Surrogate-model predictions

crystal  theory  remark  work of separation [J/m²]
film of Sb<sub>2</sub>Te<sub>2</sub>Se(0001) (R-3m) on AgAlTe<sub>2</sub>(110) (I-42d)  ML-predicted r2SCAN+rVV10  -  0.2
film of ScTe(10-10) (P6<sub>3</sub>/mmc) on PtTe(0001) (R-3m)  ML-predicted r2SCAN+rVV10  -  0.34
film of Sr<sub>3</sub>GeO(100) (Pnma) on ZrO<sub>2</sub>(100) (P4<sub>2</sub>/nmc)  ML-predicted r2SCAN+rVV10  -  1.16
film of CrSi<sub>2</sub>(10-10) (P6<sub>2</sub>22) on KCl(100) (Fm-3m)  ML-predicted r2SCAN+rVV10  -  0.75
film of Au<sub>2</sub>O<sub>3</sub>(100) (Fdd2) on K<sub>2</sub>O(111) (Fm-3m)  ML-predicted r2SCAN+rVV10  -  1.58
film of Pb(111) (Fm-3m) on NdSe(100) (Fm-3m)  ML-predicted r2SCAN+rVV10  -  0.91
film of Y<sub>2</sub>BiO<sub>2</sub>(001) (I4/mmm) on Cu<sub>2</sub>CdSnS<sub>4</sub>(001) (I-42m)  ML-predicted r2SCAN+rVV10  this method failed a lab check: work of separation  2.48
film of Y<sub>2</sub>C(0001) (R-3m) on GaN(111)A (F-43m)  ML-predicted r2SCAN+rVV10  this method failed a lab check: work of separation  3.66
Pnnm CuSe2(101) on Pnma Cr3C2(001)  ML-predicted r2SCAN+rVV10  -  3.17
film of Sc<sub>2</sub>C(0001) (P-3m1) on Sn(110) (I4<sub>1</sub>/amd)  ML-predicted r2SCAN+rVV10  -  2.49
Zr(0001) deposited on SrO(001)  ML-predicted r2SCAN+rVV10  this method failed a lab check: a work of adhesion's change between two substrates  1.43
Y(0001) on TiO2(100) (rutile structure)  ML-predicted r2SCAN+rVV10  this method failed a lab check: a work of adhesion's change between two substrates  2.62